Estimates from a network trained on simulations for possibly hypothetical materials (not calculations).

ML-r2SCAN+rVV10 gives amorphous Si54P46 oxide (remark: a learned potential made the glass) a formation energy per atom (E_form) of -2.6 eV/atom.